Estimated by a model fitted to DFT

Pna21 ZnSiN2(100) on Pnna BiTaO4(110); ML-r2SCAN+rVV10; interfacial work of separation 1.55 J/m^2
P213 PtAl(111) on Fm-3m K2Te(111); ML-r2SCAN+rVV10 (remark: this method failed a lab check: work of separation); interfacial work of separation 0.74 J/m^2
Os(0001)/CaTiO3(100); ML-r2SCAN+rVV10 (remark: this method failed a lab check: a work of adhesion's change between two substrates); interfacial work of separation 1.34 J/m^2
columbite-type MgNb2O6(100)/orthorhombic CdP2(100); ML-r2SCAN+rVV10; interfacial work of separation 1.08 J/m^2